Approximate values from a learned model for real and hypothetical materials:

We ran ML-r2SCAN+U on InCrF₃ in No. 12 (remark: without LO-TO splitting) and found that its highest-frequency Γ mode without LO–TO splitting is 472 cm-1. We ran ML-r²SCAN on the (041) surface of W3Se2O2 in Cmce and found that its work function φ is 5.1 eV.